amorphous In66Ge18Sn16 oxide was studied in ML-r2SCAN+rVV10 (remark: a learned potential made the glass), where its Young's modulus of elasticity equals 105 GPa. Ga0.4Ta0.36Si0.24O1.98 glass was studied in ML-r2SCAN+rVV10 (remark: a learned potential made the glass), where its Young's modulus of elasticity equals 77 GPa. BL MgIn2Se4 was studied in ML-r2SCAN+rVV10 (remark: this method failed a lab check), where its W_sep equals 0.26 J m-2. Within ML-r2SCAN+U, Mn2(AsO4)Cl (Pna2_1) (remark: without LO-TO splitting) is found to have a maximum zone-center phonon frequency (no LO-TO splitting) of 876 cm-1.